Zn0.3125Cd0.6875Se/Zn0.0625Mg0.9375S0.75Se0.25 on InP(001) | ML-HSE06 with spin–orbit coupling (remark: this method failed a lab check) | ΔEc (Zn0.0625Mg0.9375S0.75Se0.25 relative to Zn0.3125Cd0.6875Se): 1.2 eV